Properties predicted by machine learning for materials that may not exist (not first-principles results).

YV₂Ga₄ (I4/mmm, No. 139) | ML-r²SCAN | D_calc: 6.75 g/cm3
Zr₂Os₃Sb₂ (R3m, No. 160) | ML-r²SCAN | specific isochoric heat capacity cv at T = 298 K: 0.167 J/g·K